| formula | space group | system | method | isotopically pure lattice thermal conductivity [W/(m K)] |
|---|---|---|---|---|
| Ba2NiWO6 | I4/m | at 300 K | ML-r2SCAN | 4.3 |